Fm-3m CaO(100) on R-3 NiTiO3(10-11); ML-r2SCAN+rVV10 with HSE06 band edges; VBO (CaO − NiTiO₃): 0.53 eV
cubic LiBr (100)/orthorhombic SrSi₆N₈ (100) heterointerface, fit 2; ML-r2SCAN+rVV10 with HSE06 band edges; VBO (LiBr − SrSi₆N₈): -0.62 eV
cubic MgS (100)/TiSi2-type RuAl₂ (111) heterointerface; ML-r2SCAN+rVV10 with HSE06 band edges; VBO (MgS − RuAl₂): -3.06 eV
cubic C (110)/orthorhombic ScAlO₃ (001) heterointerface; ML-r2SCAN+rVV10 with HSE06 band edges; VBO (C − ScAlO₃): 2.56 eV
I-42d CuInS2(101) on Fm-3m MgO(100); ML-r2SCAN+rVV10 with HSE06 band edges; VBO (CuInS₂ − MgO): 1.23 eV
Fm-3m MgO(100) on F-43m ErAuSn(110); ML-r2SCAN+rVV10 with HSE06 band edges (remark: 4f levels left out); VBO (MgO − ErAuSn): -4.00 eV
double perovskite Ca₃WO₆ (010)/tetragonal MgSiAs₂ (110) heterointerface; ML-r2SCAN+rVV10 with HSE06 band edges; VBO (Ca₃WO₆ − MgSiAs₂): -3.27 eV
trigonal BeF₂ (101̄1)/orthorhombic Ag₃PSe₄ (010) heterointerface; ML-r2SCAN+rVV10 with HSE06 band edges; VBO (BeF₂ − Ag₃PSe₄): -6.12 eV
rhombohedral KLaS₂ (0001)/tetragonal CaO₂ (001) heterointerface; ML-r2SCAN+rVV10 with HSE06 band edges; VBO (KLaS₂ − CaO₂): 3.24 eV
P21 HfZrO4(001) [ferroelectric hafnia (100)] on Fd-3m Si(111); ML-r2SCAN+rVV10 with HSE06 band edges; VBO (HfZrO₄ − Si): -4.14 eV
hexagonal PbI₂ (0001) [4H polytype]/tetragonal ThOS (001) heterointerface; ML-r2SCAN+rVV10 with HSE06 band edges; VBO (PbI₂ − ThOS): -0.02 eV
orthorhombic ZnGeN₂ (010)/cubic KBr (100) heterointerface; ML-r2SCAN+rVV10 with HSE06 band edges; VBO (ZnGeN₂ − KBr): 1.23 eV
orthorhombic CsS (010)/orthorhombic CaTiO₃ (001) heterointerface; ML-r2SCAN+rVV10 with HSE06 band edges; VBO (CsS − CaTiO₃): 2.01 eV
F-43m BP(110) on P63/mmc SrIn2P2(0001); ML-r2SCAN+rVV10 with HSE06 band edges; VBO (BP − SrIn₂P₂): -0.67 eV
Pmc21 ScAlN2(100) [wurtzite (11-20)] on R-3 Ba2BiSbO6(01-12); ML-r2SCAN+rVV10 with HSE06 band edges; VBO (ScAlN₂ − Ba₂BiSbO₆): 0.07 eV
cubic CuI (100)/cubic AgSbF₆ (100) heterointerface; ML-r2SCAN+rVV10 with HSE06 band edges; VBO (CuI − AgSbF₆): 2.46 eV